Estimated by a model fitted to DFT

S migration by the interstitial mechanism in CaF2 (Fm-3m) (fluorite-type, charge -2) was studied in estimated r2SCAN, where its migration barrier equals 1.1 eV. Within estimated HSE06, scandium diffusing interstitially in rhombohedral LiTaO3 (charge state +3) is found to have a migration barrier of 2.74 eV. Within surrogate r2SCAN, titanium diffusing interstitially in zircon-type ZrSiO4 (charge state +3) is found to have a migration barrier of 0.55 eV. Within surrogate HSE06, cobalt diffusing interstitially in zinc blende ZnS (charge state +1) is found to have a migration barrier of 0.6 eV.